Estimated by a model fitted to DFT

When I4/mmm TiAl3(112) on Fd-3m NdPt2(110) is calculated with ML-predicted r2SCAN+rVV10, the work of separation is 3.41 J/m^2.

When a Hf5Si3 (10-10) [P6_3/mcm]/Ru5Si3 (110) [Pbam] junction is calculated with ML-predicted r2SCAN+rVV10, the work of separation is 4.87 J/m^2.

When a Fe3Al2Si4 (010) [Cmcm]/YP (100) [Fm-3m] junction is calculated with ML-predicted r2SCAN+rVV10, the work of separation is 1.37 J/m^2.

When a Pd5B2 (201) [C2/c]/HfO2 (110) [Fm-3m] junction is calculated with ML-predicted r2SCAN+rVV10 (remark: this method failed a lab check: work of separation), the work of separation is 1.49 J/m^2.

When an YB12 (110) [Fm-3m]/LaPt2 (110) [Fd-3m] junction is calculated with ML-predicted r2SCAN+rVV10, the work of separation is 3.4 J/m^2.

We ran ML-predicted r2SCAN+rVV10 on a TiSi2 (001) [Cmcm]/InGaO3 (10-12) [P6_3/mmc] junction (remark: this method failed a lab check: work of separation) and found that its work of separation is 2.07 J/m^2.

When Fm-3m K2S(111) on P42/nmc HfO2(001) is calculated with ML-predicted r2SCAN+rVV10, the work of separation is 0.3 J/m^2.

We ran ML-predicted r2SCAN+rVV10 on a ZrGe (010) [Pnma]/Ti5Te4 (110) [I4/m] junction and found that its work of separation is 1.29 J/m^2.